About these data: all values are estimated by a machine-learned model of the named method and are neither calculated nor measured. Some random noise has been added.

In the case of C at a site normally held by Si with Cd on a host lattice site as its nearest neighbour in silicon, the binding energy (drop in energy from two distant neutral defects to one neutral pair) from ML-predicted HSE06 is 0.8 eV.
The entry for a single Cu interstitial directly beside W on the Ge sublattice in SiGe records the ML-predicted HSE06 pair dissociation energy (energy needed to split the neutral pair into isolated neutral defects) as 2.2 eV.
Entry for the first-neighbour pair formed by an interstitial Ti atom and the Li interstitial in Ge: ML-predicted HSE06 neutral-pair binding energy = 0.95 eV.
The ML-predicted HSE06 data give the total binding energy for a monovacancy with three Sb and one Al substituted in its first shell in Si (Fd-3m) (remark: all defects neutral) as 6.1 eV.
Checked the ML-predicted HSE06 interstitial trapping energy (energy before capture minus energy after, neutral charge states throughout) for an extra Co atom between lattice sites trapped by the dopant-decorated vacancy Mg4V in silicon and got 2.5 eV.
For Bi substituting for Si immediately neighbouring Cu substituting for Ge in SiGe (F-43m), the complex binding energy (sum of the two neutral formation energies minus that of the neutral pair) expected from ML-predicted HSE06 is 1.9 eV.
Our ML-predicted HSE06 estimate of the defect-defect binding energy for interstitial N next to interstitial Mn in SiGe (F-43m) (remark: all defects neutral) is about 2.1 eV.
In the case of Ge (Fd-3m) containing the Ag_i defect attached to a vacancy with one Zn on neighbouring lattice sites (remark: all defects neutral), the stepwise interstitial binding energy from ML-predicted HSE06 is about 3.32 eV.
The sequential binding energy (energy with which the preformed neutral cluster holds one further neutral interstitial) for a vacancy with one N on neighbouring lattice sites in Ge with a single Cu interstitial attached, according to ML-predicted HSE06, is about 3.4 eV.
We report the ML-predicted HSE06 neutral-pair binding energy (positive when the pair is more stable than its separate neutral parts) for vanadium on the Si sublattice immediately neighbouring the Hf_Si substitutional defect in SiGe, ordered as zinc blende (the real alloy is random) as 0.81 eV.
Here the trap binding energy (last interstitial only, all species neutral, positive if trapped) for the vacancy-dopant cluster Be3V in silicon with the Cu_i defect attached is given by ML-predicted HSE06 as 2.22 eV.
Within ML-predicted HSE06, the binding energy of the added interstitial for O at an interstitial site attached to a vacancy with four Be on neighbouring lattice sites in germanium (remark: all defects neutral) comes to about 3.7 eV.
Estimated interstitial-to-cluster binding energy for a vacancy with three Be on neighbouring lattice sites in germanium with an interstitial Ag atom attached (remark: all defects neutral) (ML-predicted HSE06): about 3.04 eV.
We report the ML-predicted HSE06 complex binding energy (sum of the two neutral formation energies minus that of the neutral pair) for C on the Ge sublattice immediately neighbouring the Cl interstitial in germanium as 0.4 eV.
For the TeCV complex in germanium, ML-predicted HSE06 gives the full dissociation energy (cost of separating the cluster into a vacancy and individual dopants, all neutral) as 2.9 eV.
For the binding energy for SiGe (F-43m) with the Ga-on-Si substitution sitting right next to the S_Ge substitutional defect (remark: all defects neutral), the ML-predicted HSE06 value is about 1.7 eV.
The ML-predicted HSE06 data give the defect-pair binding energy (all species neutral, positive for attraction) for Ga at a site normally held by Ge directly beside Ag at an interstitial site in germanium as 0.9 eV.
